Predictions of a model fitted to DFT for real and hypothetical materials (not simulated directly)

## melt-quenched amorphous Y₀.₅₉Zr₀.₄₁O₁.₇₀₅
ML-r2SCAN with HSE06's shift results
remark: a learned potential made the glass; this method failed a lab check
predicted Tauc optical gap: 5.26 eV

## melt-quenched amorphous Hf₀.₅₆Mg₀.₂₅Si₀.₁₉O₁.₇₅
ML-r2SCAN with HSE06's shift results
remark: a learned potential made the glass; this method failed a lab check
predicted Tauc optical gap: 5.76 eV

## melt-quenched amorphous As₃₇Ge₃₆Se₂₇
ML-r2SCAN with HSE06's shift results
remark: a learned potential made the glass; this method failed a lab check
predicted Tauc optical gap: 0.73 eV

## melt-quenched amorphous As₁₄P₁₄Sb₃₀Te₄₂
ML-r2SCAN with HSE06's shift results
remark: a learned potential made the glass; this method failed a lab check
predicted Tauc optical gap: 0.54 eV